Zr20Si3Ag3Ge6 (Pca21), (100) surface by ML-r2SCAN → surface energy 1.85 J/m²
NbZr2Fe2Pd2P4 (Pm) by ML-r2SCAN → estimated band gap 0.00 eV
Ba3SnO (Pm-3m), oxygen diffusion via vacancies, path: the easiest by ML-r²SCAN+rVV10 on a learned potential's paths → migration barrier 3.11 eV
TaNb2Bi (P4/nmm), one tantalum and one bismuth atom with their lattice sites swapped, charge: 0 by ML-r2SCAN → energy to exchange two nearby atoms 1.80 eV
BaThI6 (Pmma) by ML-r²SCAN and r²SCAN+rVV10 → electronic permittivity 5.01
amorphous Ni65Cu20Ag15 by ML-r2SCAN (remark: a learned potential made the glass; the modulus is about 15% above a fully relaxed glass's) → Young's modulus 96 GPa
RuOBr2 (R3m), temperature: 300 by ML-r²SCAN+rVV10 → mean lattice thermal conductivity with one isotope of each element at 300 K by the Boltzmann equation in r2SCAN 26.9 W/(m K)
PbSnO3 (lead metastannate) (Amm2), oxygen diffusion via vacancies, ion charge: -2, path: the easiest by ML-HSE06 on a learned potential's paths → migration barrier 0.45 eV
Fe(110) deposited on rock salt-structured MgO(001) by ML-r²SCAN+rVV10 with HSE06 band edges → electron barrier 3.21 eV
BaCu3GaS4 (P3221), manganese substituting for copper by an ML model of the study of a defect (r²SCAN+rVV10, against HSE06's band edges) (remark: further charges may be stable) → defect's formation energy in mid-gap, under the growth that favours it 0.73 eV
InHf3N2 (P63/mmc) by ML-r2SCAN → shear modulus 115 GPa
MgOsTeO6 (P42nm) by ML-r2SCAN → hole mass 3.22 m_e
Nb2RhGe2 (P4/mbm), (221) surface by ML-r2SCAN → work function 4.42 eV
Zn8FeY7F48 (R-3) by ML-HSE06 → estimated band gap 0.58 eV
Li3NbO4 (lithium orthoniobate) (I-43m), carbon substituting for oxygen by ML-r²SCAN with HSE06 band edges (remark: further charges may be stable) → transition level above valence band (0/-1) 3.16 eV
Rb2Cd2Te2S (C2/m) by ML-r²SCAN+rVV10 → electron effective mass 0.255 electron masses
Zr5Ge3 on H-terminated diamond(001) by ML-r2SCAN → interface energy 1.89 J/m²
Ni2Rh (Immm), (103) surface by ML-r2SCAN → surface energy 2.12 J/m²
interface between Zn3Pt and HfO2, with 7 interfacial O atoms per nm² by ML-r2SCAN (remark: a learned potential made the glass; this method failed a lab check) → effective work function 4.80 eV
1L α-In2Se3 (octahedral In down) on an IrO2(110) electrode by ML-r²SCAN+rVV10 → unrelaxed work of separation 0.96 J/m²
KPuO2(NO3)3 (C2/c) by ML-r²SCAN+U → formation energy -1.21 eV per atom
amorphous In42C45N13 at 1.921 g/cm³ by ML-r2SCAN (remark: a learned potential made the glass) → static dielectric constant 17.0
Mo4GaPdN2 (P-6m2) by ML-r2SCAN → bulk modulus 251 GPa
Ni2Ga3 on Si(110), with interfacial W by ML-r²SCAN with HSE06 band edges (remark: this method failed a lab check) → electron barrier 0.49 eV